A fitted model's guesses for real and hypothetical materials (not simulated directly)

ML-r²SCAN+rVV10 gives monoclinic lithium lutetium bromide (Li3LuBr6) [C2] a mean electron effective mass of 1.4 m_e. ML-r2SCAN meta-GGA predicts that the Au–Sr exchange defect in orthorhombic strontium magnesium gold germanide (SrMgAu2Ge) [Imm2] (charge: 0) has an energy to exchange two nearby atoms of 2.6 eV. ML-r2SCAN meta-GGA gives the neutral oxygen vacancy in monoclinic B8O26Pa2Rb6Zr3 [P21/c] (O-rich conditions) a formation energy of 5.8 eV. ML-r²SCAN, quasi-harmonic to first order predicts that HgZn3Se4 [P3] has a mean linear thermal expansion at 300 K by r2SCAN of 8 10⁻⁶/K. ML-r2SCAN meta-GGA gives triclinic BiC2Fe6N2Pd [P-1] a shear modulus of 52 GPa. ML-r2SCAN meta-GGA gives monoclinic Zr3Ru2Ga4 intermetallic [C2/m] a shear modulus of 67 GPa. ML-r2SCAN meta-GGA gives orthorhombic SrMg5Sn2 intermetallic [Immm] a plasma frequency of 2.4 eV. ML-r2SCAN meta-GGA predicts that cubic OSiTi3 (111) [Pm-3m] has an adsorption energy of H by r2SCAN of -1.1 eV. ML-r2SCAN meta-GGA gives Ga and V on each other's sites in Zr4Sc2V3Ga3 [P1] (charge: 0) an energy to exchange two nearby atoms of 0.2 eV. ML-r²SCAN+rVV10 with HSE06 band edges gives Tl(0001) on KCl(001) (rock salt structure) an electron barrier of 2.5 eV. ML-r2SCAN meta-GGA predicts that a (11-24) slab of hexagonal lanthanum iridium aluminum hydride (LaIrAlH2) [P63/mmc] has a work function of 3.5 eV. ML-r²SCAN with HSE06 band edges predicts that the CrB/Ge(111) interface (remark: this method failed a lab check) has an electron barrier of 0.6 eV.